ML estimates for known or invented materials:

Q: What does ML-r²SCAN give for Y6Ge2Se3S (space group C2/m)?
A: The bulk modulus K is 77 GPa.

Q: What does ML-r²SCAN give for a neutral Zn vacancy (V_Zn) in ZnRh (space group #123) (Zn-rich regime)?
A: The formation energy is 2.72 eV.

Task: estimate the ML-r²SCAN result for the Ga2CaO4 (110) surface (space group #91) (from the bulk band edges).
Answer: IP 6.02 eV

Q: What does ML-r²SCAN give for NaRb2BO3 (space group #5)?
A: The bulk modulus K is 38.9 GPa.